Estimates, from a fitted model

Columns: ML-estimated E_g [eV]; ML-estimated melting point [kelvins]; ML-estimated incompressibility [GPa]
Ge$_{2}$InO$_{7}$Tb (P4$_{1}$2$_{1}$2, #92), 4.50, 1800, 140
Sr$_{2}$Ni(BrO)$_{2}$, 2.64, 1400, 49
Yb4Sn(SO)4, 1.96, 1800, 110
Rb$_{0.4}$Cs$_{0.6}$SnAuS$_{3}$, 2.41, 920, 16
Ba$_{0.9}$Sr$_{0.1}$TaNO$_{2}$ (Pm$\bar{3}$m, #221), 1.93, 2100, 180
TlGeBr$_{3}$, 2.75, 470, 14
RbAlTe$_{2}$, 2.61, 1100, 16
MnSbTe3, 0.32, 910, 29
Ag$_{3}$ClC$_{2}$O$_{6}$, 3.07, 790, 47
BaSiP$_{2}$, 1.85, 1700, 55
AgFe(WO$_{4}$)$_{2}$, 2.20, 1300, 130
CsEuGeS$_{4}$ (P2$_{1}$2$_{1}$2$_{1}$, #19), 1.84, 1200, 24
Cs0.97Rb0.03AlTe2, 2.67, 1000, 13
AsO$_{3}$Zn, 4.28, 1100, 78
Cd$_{0.96}$Zn$_{0.04}$Ag$_{2}$SiSe$_{3}$S (P1, #1), 2.16, 1100, 52
Eu$_{4}$Ti(SO)$_{4}$ (C2/m, #12), 1.21, 1800, 100
BiI$_{0.1}$Cl$_{0.9}$O, 2.74, 930, 51
Al$_{0.88}$Ga$_{0.12}$As (F$\bar{4}$3m, #216), 2.23, 1700, 74
AsCrOCl9, 2.03, 300, 9
AsP$_{0.98}$Pd$_{0.02}$Ge, 1.26, 880, 33
Ca$_{1.8}$Sr$_{0.2}$PbO$_{4}$, 2.87, 1800, 120
Cs$_{2}$Cd$_{0.3}$Hg$_{5.7}$S$_{7}$, 1.66, 960, 37
V3AlO9, 2.58, 1200, 45
K$_{2}$Sn$_{3}$(BiS$_{5}$)$_{2}$, 1.64, 970, 28
BiOBr0.47I0.53, 1.84, 910, 41
NaFe3P2O10, 2.37, 1300, 110
Zn0.97Cu0.03O, 3.20, 2000, 140
Na$_{2.7}$K$_{0.3}$Sb, 1.10, 1000, 22
GeO, 1.97, 1000, 40
CsBa$_{1.98}$Sr$_{0.02}$Nb$_{3}$O$_{10}$, 3.27, 1700, 90
BP$_{0.96}$Se$_{0.04}$O$_{4}$ (Ibam, #72), 7.65, 1100, 47
OMnAs$_{0.3}$P$_{0.7}$, 1.31, 1300, 80